Machine-learning estimates, not calculations

1. tetragonal Ta₂Si (211) deposited on face-centered cubic Al (100): surrogate r2SCAN+rVV10 work of separation 3.38 J/m²
2. CsCl-type YbPd (111) deposited on orthorhombic TiGe₂ (001): surrogate r2SCAN+rVV10 work of separation 2.75 J/m²
3. orthorhombic perovskite GdGaO₃ (001) deposited on cubic BP (110): surrogate r2SCAN+rVV10 work of separation 2.22 J/m²
4. rutile-type RuO₂ (110) deposited on NaCl-type NaI (100): surrogate r2SCAN+rVV10 (remark: this method failed a lab check: work of separation) work of separation 0.6 J/m²
5. rhombohedral Sb (0001) deposited on hexagonal Ti₂InN (0001): surrogate r2SCAN+rVV10 work of separation 2.06 J/m²
6. cubic LaPt₂ (111) deposited on tetragonal ScVO₄ (101): surrogate r2SCAN+rVV10 (remark: this method failed a lab check: work of separation) work of separation 1.9 J/m²
7. WB (110)/Pt (111) interface: surrogate r2SCAN+rVV10 (remark: this method has passed no lab check, and failed one on pairs that react) work of separation 4.26 J/m²
8. CrB-type TaB (001) deposited on orthorhombic P (010): surrogate r2SCAN+rVV10 (remark: this method failed a lab check: work of separation) work of separation 2.74 J/m²
9. orthorhombic PdGe (101) deposited on hexagonal CaAgAs (101̄0): surrogate r2SCAN+rVV10 (remark: this method failed a lab check: work of separation) work of separation 1.77 J/m²
10. Cu3Au-type NbIr₃ (100) deposited on L12 Ni₃Si (100): surrogate r2SCAN+rVV10 work of separation 5.51 J/m²
11. L12 PaIr₃ (100) deposited on cubic ScPt₃ (111): surrogate r2SCAN+rVV10 work of separation 4.18 J/m²
12. monoclinic HfTe₃ (001) deposited on cubic HfN (100): surrogate r2SCAN+rVV10 work of separation 1.42 J/m²
13. β-gallia-type Ga₂O₃ (010)/Li (110) interface: surrogate r2SCAN+rVV10 (remark: this method failed a lab check: a work of adhesion's change between two substrates) work of separation 3.06 J/m²
14. anti-ThCr2Si2-type Gd₂BiO₂ (103) deposited on tetragonal Ca₄As₂O (001): surrogate r2SCAN+rVV10 (remark: this method failed a lab check: work of separation) work of separation 0.78 J/m²
15. rhombohedral Ti₈C₅ (011̄2) deposited on rhombohedral CaGa₂As₂ (112̄0): surrogate r2SCAN+rVV10 (remark: this method failed a lab check: work of separation) work of separation 2.23 J/m²
16. L12 ScRh₃ (100) deposited on α-Li₂O (111): surrogate r2SCAN+rVV10 (remark: this method failed a lab check: work of separation) work of separation 1 J/m²
17. zircon GdVO₄ (100) deposited on orthorhombic Ba₂ZnAs₂ (010): surrogate r2SCAN+rVV10 work of separation 0.83 J/m²
18. hexagonal Zn (101̄0) deposited on hexagonal La₁₀Si₈O₃ (101̄0): surrogate r2SCAN+rVV10 work of separation 1.78 J/m²
19. Pmmn Cu3Al(001) on Fm-3m Ar(111): surrogate r2SCAN+rVV10 (remark: this method failed a lab check: work of separation) work of separation 0.19 J/m²
20. rhombohedral perovskite LaCuO₃ (112̄0) deposited on monoclinic LaTaO₄ (100): surrogate r2SCAN+rVV10 (remark: this method failed a lab check: work of separation) work of separation 1.47 J/m²
21. Fm-3m Cs2SnCl6(111) on P-6m2 GaSe(0001): surrogate r2SCAN+rVV10 work of separation 0.24 J/m²
22. orthorhombic BaZnF₄ (010) deposited on hexagonal CaIn₂P₂ (101̄0): surrogate r2SCAN+rVV10 work of separation 0.44 J/m²
23. B3 AlSb (110) deposited on pyrochlore-type La₂Zr₂O₇ (110): surrogate r2SCAN+rVV10 work of separation 0.85 J/m²
24. B1 ThSe (100) deposited on rhombohedral PdCoO₂ (0001): surrogate r2SCAN+rVV10 work of separation 4.87 J/m²
25. Pu2C3-type Y₂C₃ (100) deposited on B2 TbZn (100): surrogate r2SCAN+rVV10 work of separation 2.83 J/m²
26. P63mc MoN(10-10) on P4/nmm ZrS(001): surrogate r2SCAN+rVV10 work of separation 1.25 J/m²
27. I41/amd YSi2(101) on Pnma Ru2Si(001): surrogate r2SCAN+rVV10 work of separation 3.49 J/m²
28. hexagonal Ta₂GaC (0001) deposited on MgCu2-type YPt₂ (111): surrogate r2SCAN+rVV10 work of separation 5.01 J/m²
29. body-centered cubic Nb (100) deposited on orthorhombic CaBr₂ (110): surrogate r2SCAN+rVV10 (remark: this method failed a lab check: work of separation) work of separation 0.61 J/m²
30. cubic TaC (100) deposited on tetragonal NbAs (103): surrogate r2SCAN+rVV10 work of separation 1.34 J/m²
31. cubic Ir (110) deposited on trirutile-type Bi₂MgO₆ (100): surrogate r2SCAN+rVV10 (remark: this method failed a lab check: work of separation) work of separation 3.7 J/m²
32. orthorhombic GeF₂ (011) deposited on cubic InAs (110): surrogate r2SCAN+rVV10 work of separation 0.28 J/m²